ML estimates for possibly hypothetical materials

According to ML-r²SCAN with HSE06 band edges, Pt at the S position in SrS (Fm$\bar{3}$m) (in the growth that favours it most) (remark: further charges may be stable) has a defect formation energy at mid-gap of 2.0 eV.
At the ML-r²SCAN with hybrid band edges level, the Ge/a-Zr$_{0.7}$Hf$_{0.3}$O$_{2}$ interface (remark: a learned potential made the glass; this method failed a lab check) shows a conduction band discontinuity (insulator relative to the semiconductor) of 2.2 eV.